# Values estimated by a neural network for known or invented materials (not first-principles results)

| compound | functional | remark | interfacial work of separation [J/m2] |
|---|---|---|---|
| Nb6C5 (11-1)/cubic TaN (100) interface | ML-r2SCAN+rVV10 | this method failed a lab check | 3.11 |
| FeRh (100)/AuBr (001) interface, coincidence cell 2 | ML-r2SCAN+rVV10 | this method failed a lab check | 1.18 |